| formula | symmetry | case | method | remark | result |
|---|---|---|---|---|---|
| amorphous Al71Si13Hf10Sr6 oxide | - | - | ML-r2SCAN meta-GGA | a learned potential made the glass | static dielectric constant ε$_0$ 9.0 |
| amorphous Zn69Ni19Ba12 oxide | - | - | ML-r2SCAN+rVV10 | a learned potential made the glass | energy of formation from the elements -1.69 eV atom⁻¹ |
| melt-quenched amorphous Co–Ta–B (82 at.% Co, 5 at.% Ta and 13 at.% B) | - | - | ML-r2SCAN meta-GGA | a learned potential made the glass; the modulus is about 15% above a fully relaxed glass's | modulus of elasticity 170 GPa |
| Ca$_3$ZnC(001) surface | Pnma | - | ML-r2SCAN meta-GGA | - | specific surface energy 0.60 J m⁻² |
| glassy Ge–Te–Se (54 at.% Ge, 9 at.% Te and 37 at.% Se) | - | - | ML-r2SCAN meta-GGA | a learned potential made the glass | static dielectric constant ε$_0$ 23.5 |
| YInO$_3$–BiSc$_x$Lu$_{1-x}$O$_3$ (x = 0.5) heterointerface on La$_{0.5}$Y$_{0.5}$ScO$_3$(001) | - | - | an ML model of a dielectric-dependent hybrid + spin-orbit coupling | this method failed a lab check | valence band step from BiSc$_{0.5}$Lu$_{0.5}$O$_3$ to YInO$_3$ -0.72 eV |
| glassy lanthanum yttrium oxide (La$_{0.92}$Y$_{0.08}$O$_{1.5}$) | - | - | ML-r2SCAN meta-GGA | a learned potential made the glass | static dielectric constant ε$_0$ 25.8 |
| β-(Al$_x$Ga$_{1-x}$)$_2$O$_3$ (x = 0.375)–β-(In$_x$Ga$_{1-x}$)$_2$O$_3$ (x = 0.25) heterointerface on β-Al$_{1.25}$Ga$_{0.75}$O$_3$(001) | - | - | an ML model of a dielectric-dependent hybrid + spin-orbit coupling | this method failed a lab check | conduction band step from β-Al$_{0.75}$Ga$_{1.25}$O$_3$ to β-In$_{0.5}$Ga$_{1.5}$O$_3$ -1.18 eV |
| Li$_2$La$_2$Al$_2$In$_{11}$Ag$_5$ | Pm$\bar{3}$ | neutral silver vacancy, Ag-rich | ML-r2SCAN meta-GGA | - | formation enthalpy 0.50 eV |
| RbLa$_2$NO$_6$ | C2/m | - | ML-r2SCAN meta-GGA | - | estimated bandgap energy 2.94 eV |
| benitoite-type TlGe$_3$TaO$_9$ | - | - | ML-r2SCAN meta-GGA | without LO-TO splitting | highest Γ-point phonon frequency 1001 cm^-1 |
| FeN | Fm$\bar{3}$m | - | ML-r2SCAN meta-GGA | - | isotope-pure κ$_{ph}$ at T = 300 K, averaged over directions (BTE, r2SCAN) 24.2 W m⁻¹ K⁻¹ |